Estimates, from a fitted model

Bear in mind that Mn3As7PO17 has an ML-estimated compression modulus of 44 GPa.
Take the ML-estimated compression modulus of Sn4Ho2CuS12 to be 62 GPa.
ZrGaAu2 is characterized by an ML-estimated incompressibility of 140 GPa.
Furthermore, BaCa2Cr2Pd6O12 exhibits an ML-estimated bulk modulus of 164 GPa.
Na6Ga2HgS7 is known to have a room-temperature ML-estimated incompressibility of 29.9 gigapascals.
# ML-estimated bulk modulus of BaNa2Ti2Ge4O14: 87 GPa
ML-estimated bulk modulus B [SrFeSbF] = 38 gigapascals
The ML-estimated polycrystalline bulk modulus of Sb7Os3 is close to 130 gigapascals.